## Al6WO12 (space group R-3)
ML-DFT-r2SCAN results
maximum polar LO phonon wavenumber: 906 cm-1

## AgRuO(PO4) (space group P1)
ML-r²SCAN+U+rVV10 and HSE06 results
maximum polar LO phonon wavenumber: 1138 cm-1

## magnesium hexafluorotitanate (space group Fm-3m)
ML-DFT-r2SCAN results
maximum polar LO phonon wavenumber: 742 cm-1

## C11H8AgN5O3 (space group P-1)
ML-r²SCAN and r²SCAN+rVV10 results
maximum polar LO phonon wavenumber: 3189 cm-1

## U2Na2GeO8F2 (space group P-1)
ML-DFT-r2SCAN results
maximum polar LO phonon wavenumber: 934 cm-1

## Rb3SbS3 (space group P2_13)
ML-r²SCAN and r²SCAN+rVV10 results
maximum polar LO phonon wavenumber: 341 cm-1

## Al2CuAgTe4 (space group P1)
ML-DFT-r2SCAN results
maximum polar LO phonon wavenumber: 330 cm-1

## SeI2O6 (space group C2/c)
ML-r²SCAN and r²SCAN+rVV10 results
maximum polar LO phonon wavenumber: 871 cm-1

## HfCa6Se8 (space group Cc)
ML-r²SCAN+rVV10 and r²SCAN results
maximum polar LO phonon wavenumber: 268 cm-1

## Mg3N2O8 (space group C2/c)
ML-DFT-r2SCAN results
maximum polar LO phonon wavenumber: 1488 cm-1

## KMoO5PCl (space group P4/nmm)
ML-r²SCAN+U and HSE06 results
maximum polar LO phonon wavenumber: 1185 cm-1

## MoTlFrF6 (space group P4_2/mbc)
ML-r²SCAN+U and HSE06 results
maximum polar LO phonon wavenumber: 613 cm-1